Surrogate-model predictions

Pmna PdP2O6(010) on Fm-3m GeTe(100)
functional: ML-predicted r2SCAN+rVV10
work of separation (WoS): 0.6 J m-2

cubic BaF2(110)/pyrite-type PtAs2(110)
functional: ML-predicted r2SCAN+rVV10
work of separation (WoS): 0.4 J m-2